Surrogate-model predictions

ML-r2SCAN+rVV10 gives Cd(0001) on LaInO3(010) (orthorhombic perovskite structure) (remark: this method failed a lab check: a work of adhesion's change between two substrates) an ideal work of separation of 1.8 J/m^2.

ML-r2SCAN+rVV10 predicts that Fd-3m C (110) grown on F-43m TmNiSb (110) has an ideal work of separation of 3.1 J/m^2.

ML-r2SCAN+rVV10 predicts that I4/mcm Zr2Ni(110) on F-43m CdTe(111)B (remark: this method failed a lab check: work of separation) has an ideal work of separation of 2.3 J/m^2.

ML-r2SCAN+rVV10 predicts that Fd-3m MgAl2O4 (100) grown on Ibam SiSe2 (110) has an ideal work of separation of 0.4 J/m^2.

ML-r2SCAN+rVV10 predicts that Pmmn Cu3Ge (001) grown on P21/c Ba3P14 (010) (remark: this method failed a lab check: work of separation) has an ideal work of separation of 0.9 J/m^2.

ML-r2SCAN+rVV10 predicts that Pm-3m TiIr3(100) on Pa-3 CuS2(100) has an ideal work of separation of 3.2 J/m^2.

ML-r2SCAN+rVV10 gives Immm CsS(101) on F-43m AlSb(110) an ideal work of separation of 0.6 J/m^2.

ML-r2SCAN+rVV10 predicts that P3121 IrGe4 (0001) grown on I4/mcm Hf2Ge (112) has an ideal work of separation of 3.9 J/m^2.

ML-r2SCAN+rVV10 gives P-3m1 ZrS2 (0001) grown on P-421m BaSe3 (100) an ideal work of separation of 0.2 J/m^2.

ML-r2SCAN+rVV10 gives P63/mmc Tc (0001) grown on Fm-3m Na2S (111) (remark: this method failed a lab check: work of separation) an ideal work of separation of 0.6 J/m^2.

ML-r2SCAN+rVV10 predicts that Fd-3m YIr2 (110) grown on R-3m RbLaSe2 (10-14) (remark: this method failed a lab check: work of separation) has an ideal work of separation of 1.5 J/m^2.

ML-r2SCAN+rVV10 gives I41md TaAs (103) grown on Fm-3m NbN (100) an ideal work of separation of 1.5 J/m^2.

ML-r2SCAN+rVV10 gives R-3m PdCoO2 (01-12) grown on Im-3m Cr (100) an ideal work of separation of 3.4 J/m^2.

ML-r2SCAN+rVV10 gives Pm-3m CuAu3(111) on P4mm BaTiO3(100) (remark: this method failed a lab check: work of separation) an ideal work of separation of 0.9 J/m^2.

ML-r2SCAN+rVV10 predicts that Pmc21 AlInN2 (100) [wurtzite (11-20)] grown on C2/c BiO2 (100) has an ideal work of separation of 1.5 J/m^2.

ML-r2SCAN+rVV10 predicts that P-3m1 MgI2 (01-11) grown on R-3m Sb2Te3 (0001) has an ideal work of separation of 0.2 J/m^2.

ML-r2SCAN+rVV10 gives F-43m CdS (110) grown on Pmc21 ScAlN2 (010) [wurtzite (10-10)] an ideal work of separation of 1.5 J/m^2.

ML-r2SCAN+rVV10 gives Pt(001) on C(111) (diamond structure) (remark: this method failed its lab check) an ideal work of separation of 2.3 J/m^2.

ML-r2SCAN+rVV10 predicts that I4/mmm TiAl3(112) on Pnma Ir2Si(010) has an ideal work of separation of 4.5 J/m^2.

ML-r2SCAN+rVV10 predicts that Fd-3m LiZn (100) grown on I-42d CdSiAs2 (110) (remark: this method failed a lab check: work of separation) has an ideal work of separation of 1.3 J/m^2.

ML-r2SCAN+rVV10 predicts that I4/mcm AgAuF4 (112) grown on I41/amd TiO2 (101) has an ideal work of separation of 0.5 J/m^2.

ML-r2SCAN+rVV10 predicts that P42/mnm IrO2 (100) grown on P4/mbm Ta3B2 (100) has an ideal work of separation of 4.8 J/m^2.

ML-r2SCAN+rVV10 predicts that In(101) on VSi2(0001) (C40 structure) (remark: this method has passed no lab check, and failed one on pairs that react) has an ideal work of separation of 1.6 J/m^2.

ML-r2SCAN+rVV10 gives Pm-3m LaPd3 (111) grown on P-3m1 HfTe2 (0001) an ideal work of separation of 1.1 J/m^2.

ML-r2SCAN+rVV10 gives P63/mmc Ru (0001) grown on P6/mmm HfB2 (11-20) an ideal work of separation of 4.9 J/m^2.

ML-r2SCAN+rVV10 predicts that the Zn (0001)/LiCl (110) interface (remark: this method failed a lab check: a work of adhesion's change between two substrates) has an ideal work of separation of 0.3 J/m^2.

ML-r2SCAN+rVV10 predicts that R-3m PdCoO2 (01-12) grown on Pm-3n V3Sb (110) has an ideal work of separation of 4 J/m^2.

ML-r2SCAN+rVV10 predicts that Fm-3m TaN (100) grown on C2/m Ni3Sn4 (20-1) has an ideal work of separation of 1.9 J/m^2.

ML-r2SCAN+rVV10 predicts that Im-3m Nb (110) grown on Cmce CoGe2 (111) has an ideal work of separation of 4 J/m^2.

ML-r2SCAN+rVV10 predicts that I41/amd Sn (101) grown on Cmcm Y3Ge4 (001) has an ideal work of separation of 1.5 J/m^2.

ML-r2SCAN+rVV10 predicts that F-43m BAs (100) grown on P3121 BiPO4 (10-10) has an ideal work of separation of 1.4 J/m^2.

ML-r2SCAN+rVV10 predicts that P6/mmm YCu5 (10-10) grown on Fm-3m Pt (100) has an ideal work of separation of 4.9 J/m^2.